Approximate values from a learned model for real and hypothetical materials.

At the ML-r²SCAN level, Cu8Li8SiY in P6/mmm shows an absorption of a small sphere in water (700 to 1350 nm) of 3.3 μm²/μm³. According to ML-r²SCAN, CsF6KZr in C2 has a vibrational free energy (1000 K) of -387 meV/atom. At the ML-r²SCAN+rVV10 level, C16H14CuIAs2S3 in P-1 shows a distance to the next conduction band of 0.1 eV. At the ML-r²SCAN shifted to the HSE06 gap level, K3Nb3O12Sb2 in R3m shows a birefringence at 589 nm of 0.07. According to ML-r²SCAN, PbTaF7 in P21/m has a predicted least direct gap slope with log volume of 2.5 eV. According to ML-r²SCAN+rVV10, As3Ba4CsO in I4/mcm has a hole mass (in the ab plane) of 0.8 m_e. According to ML-r²SCAN+U, Rb2MoCl2F4 in C2/m has a hole density of states mass of 12 m_e. At the ML-r²SCAN+U shifted to the HSE06 gap level, Ag2F8Ni in C2/m shows an onset of direct absorption at 1 per μm of 2.2 eV. At the ML-r²SCAN+rVV10 level, ordered LaSi3Sb3.75As1.25 in P321 shows a volume of 27 Å³ per atom. According to ML-r²SCAN, Au3GeIn in Cmcm has a reflectance (550 nm) of 67 %. According to ML-r²SCAN, C2Sc3Te2Ti3 in Pm-3m has a permittivity at 633 nm (ε1) of 5. At the ML-r²SCAN level, O2SiTh2 in I4/mmm shows an interband ε2 (0.75 eV) of 7. According to ML-r²SCAN, Bi2GaNi3 in P63/mmc has a spin polarisation at Fermi level of 1 %. At the ML-r²SCAN level, NS7Sc7Se7Y8 in R-3m shows a reflectance (550 nm) of 43 %. At the ML-r²SCAN with HSE06 band edges level, a substitutional Si impurity at the Ga site in gallium(III) arsenide in F-43m (remark: further charges may be stable) shows a transition level below conduction band (+1/0) of 0.0 eV. At the ML-r²SCAN level, Rh3Sc2Si2 in C2/m shows a highest plasma frequency of 4.3 eV. According to ML-r²SCAN shifted to the HSE06 gap + spin-orbit coupling, AuCsI2 in R-3m has a predicted onset above band gap of 0.59 eV. At the ML-r²SCAN+U and HSE06 level, LaO4W in Cmcm shows a refractive index of 2.2. According to ML-r²SCAN shifted to the HSE06 gap, LiMoO8VZn2 in R3 has a refractive index at 589 nm (along c) of 2.0. According to ML-r²SCAN, Fe9GeSi2Ti4 in R-3m has a states at Fermi level of 0.41 per eV per atom. According to ML-r²SCAN+rVV10 shifted to the HSE06 gap, H24C18N14O in Ibam has a refractive index at 589 nm of 1.8. According to ML-r²SCAN shifted to the HSE06 gap, CuMgO7V2 in P21/c has a birefringence at 589 nm of 0.14. According to ML-r²SCAN, CoMnMo in Imma has an interband ε2 (1 eV) of 51.